Machine-learning estimates, not calculations

With estimated HSE06, we obtain for a gallium atom occupying an aluminum lattice site paired with a bromine atom occupying an oxygen lattice site in alpha-Al₂O₃ [R3̄c, no. 167] an E_bind ((Br_O–Ga_Al)[+1] formed from Br_O[+1] + Ga_Al[0], energy released on pairing) of 0.19 eV.

Calculations on migration of the nitrogen interstitial in polar orthorhombic HfO₂ (q=+1) with ML-predicted r2SCAN yield a migration barrier of 1.13 eV.